| crystal | space group | system | functional | remark | result |
|---|---|---|---|---|---|
| triclinic O3Se | P-1, No. 2 | point defect O(i), in the growth regime where the defect forms most readily | ML-r²SCAN with HSE06 band edges | further charges may be stable | formation energy with the Fermi level at midgap 2.2 eV |
| orthorhombic barium holmium gallium selenide (Ba2HoGaSe5) | Cmc2_1, No. 36 | - | ML-r²SCAN and r²SCAN+rVV10 | - | static εr 13 |
| Sn3Sc4O9 | R-3m | (0001) surface, from the bulk band edges | ML-r2SCAN | - | ionization potential 5.0 eV |
| triclinic silver indium gallium oxide (Ag8InGa7O16) | P1, No. 1 | - | ML-r2SCAN | - | static εr 11 |
| orthorhombic barium bismuth iron sulfide (Ba2BiFeS5) | Pnma, No. 62 | - | ML-HSE06 | - | ε∞ 6.0 |
| monoclinic NiO8Sc2 | C2/m, No. 12 | - | ML-r²SCAN+U+rVV10 | - | hole effective mass mh* 2.9 m_0 |
| rhombohedral B2Ba2F14Si | R3, No. 146 | - | ML-r2SCAN | - | hole effective mass mh* 25 m_0 |
| magnesium hydride (100) with a calcium fluoride (111) overlayer | - | - | ML-r²SCAN+rVV10 | this method failed a lab check | work of interfacial separation 0.7 J/m^2 |